# ML estimates for materials that may not exist

formula & functional & free energy of segregation to grain boundaries [eV] \\
\hline
manganese in tantalum at 550 K & ML-r²SCAN & -0.7 \\
magnesium in cobalt at 600 K & ML-r²SCAN & -0.5 \\
fluorine in rhodium at 400 K & ML-r²SCAN & -1.4 \\
nitrogen in copper at 800 K & ML-r²SCAN & -0.6 \\
Ga in Rh at 700 K & ML-r²SCAN & -0.3 \\
indium in tantalum at 600 K & ML-r²SCAN & -0.4 \\
gold in titanium at 750 K & ML-r²SCAN & -0.3 \\
vanadium in hexagonal close-packed cobalt at 900 K & ML-r²SCAN & -0.2 \\